{"compound": "amorphous Si22Te18S42Se18", "method": "ML-DFT-r2SCAN", "remark": "a learned potential made the glass", "static dielectric constant ε0": 7.8}
{"compound": "amorphous Al0.45Hf0.33Sr0.22O0.683N0.582", "method": "ML-DFT-r2SCAN", "remark": "a learned potential made the glass", "static dielectric constant ε0": 14.1}
{"compound": "amorphous 49.4SnO2–18.8In2O3–11Ta2O5–20.8MgO (mol%)", "method": "ML-DFT-r2SCAN", "remark": "a learned potential made the glass", "static dielectric constant ε0": 15.7}
{"compound": "amorphous Ag30Se70", "method": "ML-DFT-r2SCAN", "remark": "a learned potential made the glass", "static dielectric constant ε0": 20.7}
{"compound": "amorphous Hf0.51Si0.49O0.858N0.761", "method": "ML-DFT-r2SCAN", "remark": "a learned potential made the glass", "static dielectric constant ε0": 14.3}
{"compound": "amorphous 62.6In2O3–32.5ZnO–4.9WO3 (mol%)", "method": "ML-DFT-r2SCAN", "remark": "a learned potential made the glass", "static dielectric constant ε0": 16.3}
{"compound": "amorphous Si45Sn44Zn11 oxide", "method": "ML-DFT-r2SCAN", "remark": "a learned potential made the glass", "static dielectric constant ε0": 8.7}
{"compound": "amorphous 68.1Nb2O5–31.9BaO (mol%)", "method": "ML-DFT-r2SCAN", "remark": "a learned potential made the glass", "static dielectric constant ε0": 20.9}
{"compound": "amorphous Co74Ca26 oxide", "method": "ML-DFT-r2SCAN", "remark": "a learned potential made the glass", "static dielectric constant ε0": 13.4}
{"compound": "amorphous 59SnO2–27TiO2–14ZnO (mol%)", "method": "ML-DFT-r2SCAN", "remark": "a learned potential made the glass", "static dielectric constant ε0": 17.1}
{"compound": "amorphous B0.86Al0.07Ca0.07O0.06N0.937", "method": "ML-DFT-r2SCAN", "remark": "a learned potential made the glass", "static dielectric constant ε0": 7.16}
{"compound": "amorphous Zr45N34Y21 oxide", "method": "ML-DFT-r2SCAN", "remark": "a learned potential made the glass", "static dielectric constant ε0": 18.4}